compound; method; remark; static dielectric constant ε0
amorphous Ge28Ag8O38S26; ML-DFT-r2SCAN; a learned potential made the glass; 8.9
amorphous SiC₀.₇₇₈N (2.756 g/cc); ML-DFT-r2SCAN; a learned potential made the glass; 9.8
amorphous AgGePSe (atomic ratio Ag:Ge:P:Se = 24:19:16:41); ML-DFT-r2SCAN; a learned potential made the glass; 18.4
amorphous Ge56Mg37Ca7 oxide; ML-DFT-r2SCAN; a learned potential made the glass; 9.2
amorphous Al51Sn25Te24 oxide; ML-DFT-r2SCAN; a learned potential made the glass; 12.0
amorphous Ge–Y–O (31.9 at.% Ge, 1.7 at.% Y and 66.4 at.% O); ML-DFT-r2SCAN; a learned potential made the glass; 6.39
amorphous Ti–Sr–O–N (25.9 at.% Ti, 12.8 at.% Sr, 54.5 at.% O and 6.7 at.% N); ML-DFT-r2SCAN; a learned potential made the glass; 20.9
amorphous MgBH (atomic ratio Mg:B:H = 76:13:11, 1.978 g/cc); ML-DFT-r2SCAN; a learned potential made the glass; 13.1
amorphous Si62Hf38 oxynitride with 38% N; ML-DFT-r2SCAN; a learned potential made the glass; 10.8
amorphous Si–Zr–B–O (15.2 at.% Si, 12.1 at.% Zr, 7.3 at.% B and 65.5 at.% O); ML-DFT-r2SCAN; a learned potential made the glass; 8.1
amorphous GeSbSe (atomic ratio Ge:Sb:Se = 23:14:63); ML-DFT-r2SCAN; a learned potential made the glass; 12.5
amorphous Si82Co18 oxide; ML-DFT-r2SCAN; a learned potential made the glass; 4.45